Approximate values from a learned model for known or invented materials (not calculations):

Within ML-r²SCAN+rVV10, rhombohedral ZnSn₃Bi₄ (R3m) is found to have a r.m.s. Fermi speed of 5.20 ×10⁵ m/s. Within ML-DFT-r2SCAN, orthorhombic Ca₂La₆Ni₅Bi₂P (Pmm2) is found to have a r.m.s. Fermi speed of 2.30 ×10⁵ m/s.